Approximate values from a learned model for real and hypothetical materials

magnesium fluoride (MgF2) (space group No. 136), Li on the Mg site | ML-HSE06 hybrid DFT (remark: further charges may be stable) | transition level above valence band (0/-1): 1.35 eV
MnWTa14Mg8O48 (space group No. 149) | ML-r2SCAN meta-GGA | shear modulus: 87 GPa
V2AlC(10-10) (P63/mmc)/ZnGeP2(101) (I-42d) Schottky contact | ML-r2SCAN+rVV10 with HSE06 band edges (remark: this method failed a lab check) | electron barrier: 1.08 eV
In8SeS5Cl6 (310) surface (space group No. 8) | an ML model of the study of adsorption in HSE06+D4 (starting from r2SCAN+rVV10's structures) | adsorption energy of CO by HSE06+D4: -0.35 eV